orthorhombic Sc<sub>2</sub>Ge (Cmcm); ML-r²SCAN; longitudinal sound speed 5.75 km/s
monoclinic Ca<sub>2</sub>Au<sub>2</sub>FAl<sub>3</sub> (Cm); ML-r²SCAN; longitudinal sound speed 4.45 km/s
tetragonal InBa<sub>2</sub>S<sub>3</sub>F (P4/nmm); ML-r²SCAN; longitudinal sound speed 4.17 km/s
cubic Cr<sub>4</sub>FeZnS<sub>8</sub> (F-43m); ML-r²SCAN; longitudinal sound speed 6.24 km/s
orthorhombic CoCu<sub>2</sub>SiSe<sub>4</sub> (Pnma); ML-r²SCAN; longitudinal sound speed 4.52 km/s
Ag3In8Ga (C2); ML-r²SCAN; longitudinal sound speed 3.11 km/s
hexagonal TiSb<sub>5</sub> (P6/mmm); ML-r²SCAN; longitudinal sound speed 3.54 km/s
Ti9InAl2 (P4/mmm); ML-r²SCAN; longitudinal sound speed 6.30 km/s
TmRh2Si2 (I4/mmm); ML-r²SCAN; longitudinal sound speed 5.79 km/s
Fe2Ir10Pd3Se20 (Pm); ML-r²SCAN; longitudinal sound speed 4.19 km/s
Sc3C2 (R-3m); ML-r²SCAN; longitudinal sound speed 6.81 km/s
orthorhombic Ir<sub>3</sub>Co<sub>2</sub>Mo (Immm); ML-r²SCAN; longitudinal sound speed 5.46 km/s
cubic Al<sub>2</sub>Y<sub>6</sub>N (Fm-3m); ML-r²SCAN; longitudinal sound speed 5.18 km/s
tetragonal InAg<sub>9</sub>Mg<sub>2</sub> (P4/mmm); ML-r²SCAN; longitudinal sound speed 3.76 km/s
monoclinic ZnKPSe<sub>3</sub> (P2<sub>1</sub>/c); ML-r²SCAN; longitudinal sound speed 2.87 km/s
Hf4V4Si7Pd49 (P4mm); ML-r²SCAN; longitudinal sound speed 5.01 km/s